Output of a DFT surrogate for real and hypothetical materials (not first-principles results).

With ML-r2SCAN+rVV10, we obtain for rock-salt ErAs(100) covered by tetragonal Zr3GeO8(001) (remark: this method failed a lab check) a separation work of 1.3 J m⁻².
With ML-DD-r2SCANH with spin-orbit coupling, we obtain for CuGe2N3 (No. 36) an estimated E_gap of 1.8 eV.
With ML-r2SCAN+rVV10, we obtain for tetragonal NbP(101) covered by tetragonal Bi2O2Te(112) (remark: this method failed a lab check) a separation work of 1.7 J m⁻².
With ML-r2SCAN+rVV10, we obtain for the (100) surface plane of Al9In3Sb7S6 (No. 5) a surface energy γ of 0.5 J m⁻².
Calculations on substitutional Sn on the In site (Sn_In) in silver ytterbium indium oxide (Ag2YbInO4) (No. 164) with ML-HSE06 (remark: further charges may be stable) yield an ε(0/+) − Ev of 2.1 eV.
With ML-r2SCAN+rVV10 with HSE06 band edges, we obtain for P-6m2 GaSe(0001) on Fm-3m GeTe(111) a VBO (film relative to the substrate) of -1.2 eV.
Calculations on In(TeO3)Cl (P21/c) with ML-r2SCAN+rVV10 (remark: without LO-TO splitting) yield a top zone-centre optical mode of 758 cm^-1.
Calculations on the (14-50) surface of MgTi4(PO4)6 (R-3) (from the bulk band edges) with ML-HSE06 yield an IP of 9.5 eV.